Estimates, from a fitted model

Columns: ML-estimated band gap energy [electron-volts]; ML-estimated bulk modulus [GPa]
Ca4As2Se (space group I-42d) is 1.71 47.9
Na3Ga3Ge7O20 is 5.05 105
Ti0.92Ir0.08S3 is 0.87 45.5
In2.1Al0.9AsSe3 is 1.70 36.1
KLaSnSe4 is 2.07 20.9
SrP2(KO2)4 is 6.77 47.4
BaZr0.9Al0.1O3 is 4.86 155
AgCdAs0.4Si0.6S3 is 2.45 50
Na3Zn(FeO2)5 is 1.88 118
NaCe2O3H is 1.92 80
Ni3MnO4 is 3.30 179
K2GeI0.6Cl5.4 (space group Fm-3m) is 2.67 14.8
Gd4O4Se3 is 1.81 88
SrCu2GeTe4 is 0.79 36.6
Ho3Mo(FO2)3 is 3.47 127
InAs0.98P0.02 is 0.40 59
EuCd2VO6 is 2.91 116
InAgW1.6Mo0.4O8 is 2.98 111
Ba3Ho2(PSe4)4 is 2.17 29.4
Ba3V3BrO10 is 2.88 51
CsAsSe0.4S1.6O8 is 4.31 28.1
KRhO2 is 1.85 127
orthorhombic OsCl2 (space group Pnnm, no. 58) is 2.17 36.4
Cs2Na0.85Ca0.15FeH6 is 2.40 21.2